ML estimates for possibly hypothetical materials:

We ran ML-r2SCAN meta-GGA on a single selenium impurity atom in Ag (P6₃/mmc) and found that its enthalpy of dissolution of the solute from its elemental form is 0.10 eV.

When amorphous gallium-silicon-arsenic-tellurium (5 at.% Ga, 15 at.% Si, 39 at.% As and 41 at.% Te) is calculated with ML-HSE06 hybrid DFT (remark: a learned potential made the glass), the estimated bandgap energy with band tails omitted is 1.57 eV.

We ran ML-HSE06 + SOC on the MgTe₀.₅₆₂₅S₀.₄₃₇₅/Ga₀.₅Al₀.₅Sb interface, (001) orientation, at the in-plane lattice constant of InAs (remark: this method failed a lab check) and found that its conduction band discontinuity ΔEc (positive if higher in Al₀.₅Ga₀.₅Sb) is -0.08 eV.

We ran ML-r2SCAN meta-GGA on C₂GePTa₄ (P6̄m2) and found that its plasma frequency ωp is 4.96 eV.

We ran ML-r2SCAN meta-GGA on a (010) slab of ClMoO₄Pr (P1̄) (from the bulk band edges) (remark: 4f levels left out) and found that its ionisation energy is 8.14 eV.

When K₄Se₄Sn (Pnma) is calculated with ML-r2SCAN+rVV10, the bulk modulus is 18.1 GPa.

When CoPd (P4/nmm) is calculated with ML-r2SCAN meta-GGA, the shear elastic modulus is 71 GPa.

When the neutral Te vacancy in Br₂GeTe (R3̄m) (Te-rich conditions) is calculated with ML-r2SCAN+rVV10, the defect formation enthalpy ΔHf is 1.09 eV.